# Neural-network predictions for known or invented materials (not calculations)

compound & symmetry & case & functional & remark & result \\
\hline
Tl$_{4}$Mo$_{3}$O$_{2}$F$_{13}$ & Cmce & at 300 K & ML-r2SCAN+U & - & isotopically pure lattice thermal conductivity 0.53 W/(m K) \\
InN(10$\bar{1}$0) with an YOF(0001) overlayer & - & - & ML-r2SCAN+rVV10 with HSE06 band edges & - & valence offset (film less substrate) -2.06 eV \\
ScRu on H-terminated diamond(001) & - & - & ML-r2SCAN with HSE06 band edges & this method failed a lab check & electron barrier 4.20 eV \\
amorphous Si0.8Zr0.2O2 on 4H-SiC & - & - & ML-r2SCAN with hybrid band edges & a learned potential made the glass; this method failed a lab check & electron barrier 2.38 eV \\
CaCo$_{3}$(P$_{2}$O$_{7}$)$_{2}$ & P6$_{3}$/mcm & - & ML-r2SCAN+U & - & estimated band gap 3.52 eV \\
Zr2Cu6B & Fm-3m & (110) surface & ML-DFT-r2SCAN & - & surface energy 1.88 J/m2 \\
CsGd(SeO$_{4}$)$_{2}$ & P$\bar{3}$ & - & ML-DFT-r2SCAN & - & mean electron mass 1.12 m_e \\
TaFeSe$_{2}$O$_{2}$ & I4$_{1}$md & - & ML-r2SCAN, quasi-harmonic to first order & - & mean linear thermal expansion at 300 K by r2SCAN 8.3 10⁻⁶/K \\
Nb dissolved in Ru at 650 K & - & - & ML-DFT-r2SCAN & - & free energy of segregation to grain boundaries -0.32 eV \\
TaNbMo$_{2}$ & Fm$\bar{3}$m & Ta–Mo exchange defect, charge: 0 & ML-DFT-r2SCAN & - & energy to exchange two nearby atoms 0.05 eV \\
TiN on Si(111) & - & - & ML-DFT-r2SCAN & - & interface energy 1.79 J/m² \\
Na$_{3}$VO$_{4}$ & Pmn2$_{1}$ & - & ML-DFT-r2SCAN & without LO-TO splitting & top optical phonon 859 cm-1 \\
In$_{2}$SbSe$_{2}$ & Cc & - & ML-r2SCAN+rVV10 & - & hole mass 0.90 m_e \\
FeCoO$_{3}$ & R3c & - & ML-HSEsol & - & energy of formation -1.48 eV/atom \\
Cs$_{16}$Hg$_{7}$MnF$_{32}$ (110) & P4/mmm & - & ML-DFT-r2SCAN & - & surface energy 0.22 J/m2 \\
GaNbWO6 & Cc & - & ML-DFT-HSE06 & - & estimated band gap 2.19 eV \\